Machine-learning estimates, not calculations

When a Zr(0001) (P6<sub>3</sub>/mmc)/HfSiO<sub>4</sub>(101) (I4<sub>1</sub>/amd) stack is calculated with surrogate r2SCAN+rVV10 (remark: this method failed a lab check: work of separation), the interfacial work of separation is 2 J/m².
We ran surrogate r2SCAN+rVV10 on P42/mnm MgF2(110) on R-3m YOF(0001) and found that its interfacial work of separation is 0.8 J/m².
We ran surrogate r2SCAN+rVV10 on a Cu<sub>15</sub>Si<sub>4</sub>(100) (I-43d)/HoTe(100) (Fm-3m) stack and found that its interfacial work of separation is 1.7 J/m².
When a Ti<sub>5</sub>Si<sub>4</sub>(100) (P4<sub>1</sub>2<sub>1</sub>2)/CdS(10-10) (P6<sub>3</sub>mc) stack is calculated with surrogate r2SCAN+rVV10 (remark: this method failed a lab check: work of separation), the interfacial work of separation is 1.8 J/m².
When an AlAsO<sub>4</sub>(0001) (P3<sub>1</sub>21)/CaF<sub>2</sub>(111) (Fm-3m) stack is calculated with surrogate r2SCAN+rVV10, the interfacial work of separation is 1.2 J/m².
We ran surrogate r2SCAN+rVV10 on a Cr<sub>2</sub>AlC(0001) (P6<sub>3</sub>/mmc)/ZrTe(11-20) (P-6m2) stack and found that its interfacial work of separation is 2.9 J/m².
We ran surrogate r2SCAN+rVV10 on a TaO<sub>2</sub>(100) (P4<sub>2</sub>/mnm)/PtIn<sub>2</sub>(111) (Fm-3m) stack and found that its interfacial work of separation is 0.5 J/m².
When a Mg(0001) (P6<sub>3</sub>/mmc)/Nb<sub>3</sub>S<sub>4</sub>(10-10) (P6<sub>3</sub>/m) stack is calculated with surrogate r2SCAN+rVV10, the interfacial work of separation is 1.2 J/m².
We ran surrogate r2SCAN+rVV10 on a NaI(100) (Fm-3m)/LaOF(001) (P4/nmm) stack and found that its interfacial work of separation is 0.6 J/m².
We ran surrogate r2SCAN+rVV10 on an Ir<sub>3</sub>Si(001) (I4/mcm)/Nb<sub>3</sub>Sn(100) (Pm-3n) stack and found that its interfacial work of separation is 5.4 J/m².
When Fm-3m NaBr(110) on R-3 BaSnF6(11-20) is calculated with surrogate r2SCAN+rVV10, the interfacial work of separation is 0.3 J/m².
We ran surrogate r2SCAN+rVV10 on a V<sub>8</sub>N(100) (P4<sub>2</sub>/mnm)/LaMg<sub>3</sub>(110) (Fm-3m) stack and found that its interfacial work of separation is 3 J/m².
We ran surrogate r2SCAN+rVV10 on a NdGa<sub>2</sub>(0001) (P6/mmm)/BiF<sub>3</sub>(101) (Pnma) stack (remark: this method failed a lab check: work of separation) and found that its interfacial work of separation is 3.7 J/m².
When a NiSi<sub>3</sub>P<sub>4</sub>(100) (I-42m)/BN(0001) (P6<sub>3</sub>/mmc) stack is calculated with surrogate r2SCAN+rVV10, the interfacial work of separation is 0.2 J/m².
We ran surrogate r2SCAN+rVV10 on a SmSI(0001) (R-3m)/InSb(111)A (F-43m) stack and found that its interfacial work of separation is 0.3 J/m².
We ran surrogate r2SCAN+rVV10 on a TbHg(110) (Pm-3m)/AgInS<sub>2</sub>(101) (I-42d) stack (remark: this method failed a lab check: work of separation) and found that its interfacial work of separation is 2.1 J/m².